Al$_x$Ga$_{1-x}$N (x = 0.0625)/In$_x$Al$_{1-x}$N (x = 0.25), (10−10) orientation, at the in-plane lattice constant of Al$_{0.5625}$Ga$_{0.4375}$N | ML-HSE06 with spin–orbit coupling (remark: this method failed a lab check) | valence band offset of Al$_{0.0625}$Ga$_{0.9375}$N with respect to In$_{0.25}$Al$_{0.75}$N: 0.1 eV
B$_4$Fe$_4$Mg [P4$_2$/n], (210)-oriented surface | ML-r²SCAN | surface energy σ: 2.2 J m-2
O$_9$Ta$_5$ [Cc] | ML-r²SCAN+U | B$_0$: 198 GPa
In$_{0.75}$Ga$_{0.25}$As$_{0.6875}$P$_{0.3125}$/Al$_{0.9375}$Ga$_{0.0625}$As$_{0.75}$Sb$_{0.25}$, (001) orientation, at the in-plane lattice constant of GaAs | ML-HSE06 with spin–orbit coupling (remark: this method failed a lab check) | valence band offset of In$_{0.75}$Ga$_{0.25}$As$_{0.6875}$P$_{0.3125}$ with respect to Al$_{0.9375}$Ga$_{0.0625}$As$_{0.75}$Sb$_{0.25}$: 0.1 eV